Surrogate-model predictions

P63/mmc Re(10-11) on I4/m Nb5Te4(100) / ML-r2SCAN+rVV10 / ideal work of separation 1.8 J/m²